Surrogate-model predictions

surrogate r²SCAN+rVV10 gives tetragonal V3B2(201)/CsCl-type YbPd(110) an ideal work of separation of 2.96 J m-2. surrogate r²SCAN+rVV10 predicts that delafossite PtCoO2(01-12)/rhombohedral Ti5Al2C3(0001) has an ideal work of separation of 5.1 J m-2.